A fitted model's guesses (not simulated directly):

When N migration by the vacancy mechanism in ZrCr3N4 (I4/mmm) (path: the easiest) is calculated with ML-r²SCAN on a learned potential's paths, the migration barrier is 1.85 eV.
When the (100) surface of MoSeI (F-43m) is calculated with ML-r2SCAN meta-GGA, the surface energy is 0.30 J m-2.
We ran ML-r2SCAN meta-GGA on PdGa on GaSb(110) and found that its interface energy per unit area is 0.76 J m-2.
When Fm-3m MgO(100) on Pnma CaSnO3(001) is calculated with ML-r²SCAN+rVV10 (remark: this method failed a lab check), the work of separation is 1.10 J m-2.
We ran ML-r2SCAN meta-GGA on the HfGe/CdZnTe₂(110) interface and found that its interface energy per unit area is 0.83 J m-2.
We ran ML-r²SCAN+rVV10 on SrSc6Te9N2O33 (Cc) and found that its directionally averaged lattice thermal conductivity κ_l at room temperature for a monoisotopic composition (Peierls–Boltzmann equation, r2SCAN) is 1.55 W/(m·K).
We ran ML-r2SCAN meta-GGA on Re₃Mo₅Lu₄ (R-3m) and found that its incompressibility is 185 GPa.
When a NpNa₅O₆(111) slab (C2/m) is calculated with ML-r2SCAN meta-GGA, the E_vac − E_VBM is 4.41 eV.